Properties predicted by machine learning for known or invented materials (not calculations)

formula  functional  remark  φ_Bn [eV]
ZrO2(110) [P2_1/c] with a V2B3(010) [Cmcm] overlayer  ML-r2SCAN+rVV10 with HSE06 band edges  this method failed a lab check  1.25